Within ML-r2SCAN+rVV10, Sn₂Cu₃MnGe₆Te₁₂ (P-3) is found to have a formation energy of -0.11 eV/atom.
Within an ML model of the study of adsorption in HSE06+D4 (starting from r2SCAN+rVV10's structures), Co₃FeScB₃ (01-12) (P-3m1) is found to have an adsorption energy of O by HSE06+D4 of -2.09 eV.
a Si channel with an amorphous Be₀.₆Si₀.₄O₁.₄ dielectric was studied in ML-r2SCAN with hybrid band edges (remark: a learned potential made the glass; this method failed a lab check), where its electron barrier equals 2.65 eV.
Within ML-r²SCAN, Sc₂TeO₆ (Pm) is found to have a mean lattice thermal conductivity with one isotope of each element at 300 K by the Boltzmann equation in r2SCAN of 8.4 W/(m K).
a VH₂ (111)/AgGaSe₂ (101) Schottky contact was studied in ML-r2SCAN+rVV10 with HSE06 band edges (remark: this method failed a lab check), where its electron barrier equals 0.33 eV.
a-SiB₁.₂₈₆C₁.₂₈₆ (2.854 g/cm3) was studied in ML-r2SCAN+rVV10 (remark: a learned potential made the glass), where its formation energy equals 0.21 eV/atom.
Within ML-r²SCAN, Ga₂Zn₂Sc (I4/mmm) is found to have a predicted band gap of 0.00 eV.
The (11-1) surface of CuAuTe2 (C2/m) was studied in ML-r²SCAN, where its surface energy equals 0.20 J/m2.
Within ML-HSE, Ge on Sb's site in BaAgSb (P63/mmc) (remark: further charges may be stable) is found to have a transition level above valence band (0/-1) of 0.00 eV.
A neutral missing O atom (v_O) in Ti₄GeO₁₀ (I4₁/a) (under oxygen-rich conditions) was studied in ML-r²SCAN, where its formation energy equals 3.81 eV.
Within an ML model of a dielectric-dependent hybrid + spin-orbit coupling, LaScO3/YInO3 on NdScO3(001) (remark: this method failed a lab check) is found to have an electron barrier from the first layer into the second of -1.28 eV.
Cu₂CoCa₂Ge₃P₅ (Cm) was studied in ML-DD-r2SCANH, where its predicted band gap equals 0.39 eV.
Within ML-r²SCAN, Hf at infinite dilution in bcc Cr is found to have a heat of solution from its element of 1.44 eV.
Pt (110)/Bi₄Se₃ (0001) was studied in ML-r2SCAN+rVV10 (remark: this method failed a lab check), where its work of separation equals 2.20 J/m².
A missing Bi atom (v_Bi) in Bi₂ZrRb₂ (P-3) was studied in ML-r2SCAN with HSE06 band edges (remark: further charges may be stable), where its transition level above valence band (0/-1) equals 1.04 eV.
Within ML-r2SCANh, AgTi₄Na₃O₄F₁₂ (P2₁/m) is found to have a static dielectric constant of 14.4.